Ca<sub>2</sub>W<sub>3</sub>O<sub>8</sub> in Cm, no. 8 / ML-r²SCAN+U / energy separation between the two highest valence bands 0.304 eV
SrSe(100) deposited on FeSe<sub>2</sub>(010), fit 2 / ML-r²SCAN+rVV10 with HSE06 band edges / conduction band step from the substrate to the film 0.85 eV
Ti<sub>4</sub>ZnPN<sub>2</sub> in P-6m2, no. 187 / ML-DFT (r2SCAN) / reflectance at the dip 49.4 %
SrPd<sub>2</sub>LiSn in P4/nmm, no. 129 / ML-DFT (r2SCAN) / lowest bulk plasmon energy 10.6 eV
ordered LaSb<sub>0.8</sub>P<sub>0.2</sub> in Cmcm, no. 63 / ML-r²SCAN+rVV10 / DOS at E<sub>F</sub> with SOC 0.084 per eV per atom
interface between K(110) and SnO<sub>2</sub>(100) / ML-r²SCAN+rVV10 (remark: this method failed a lab check) / W<sub>adh</sub> (upper limit 2 × metal surface energy) 0.314 J m-2
HfLa<sub>2</sub>Sb<sub>3</sub> in P-4m2, no. 115 / ML-DFT (r2SCAN) / transverse speed of sound 2.20 km s⁻¹
Ni<sub>8</sub>Rh<sub>2</sub>Sb in C2/m, no. 12 / ML-DFT (r2SCAN) / spin polarisation P(E<sub>F</sub>) -56 %
BaFe<sub>2</sub>O<sub>3</sub>(O<sub>2</sub>) in Pmmn, no. 59 / ML-r²SCAN+U / largest local moment 3.14 μB
ordered Mg<sub>0.5</sub>Cd<sub>0.5</sub>S in P1, no. 1 / ML-r²SCAN shifted to the HSE06 gap / reciprocal dispersive power 16.1
Ba<sub>4</sub>ZnCo<sub>4</sub>NiO<sub>12</sub> in C2/m, no. 12 / ML-r²SCAN+U / energy separation to the next conduction band of the same spin 0.03 eV
anti-cotunnite Mg<sub>2</sub>Sn / ML-DFT (r2SCAN) / Poisson's coefficient ν 0.334